# Approximate values from a learned model for real and hypothetical materials

Task: estimate the ML-r²SCAN result for amorphous Co₇₃Nb₁₀Ta₇B₁₀ (remark: a learned potential made the glass).
Answer: ΔEf 0.0 eV/atom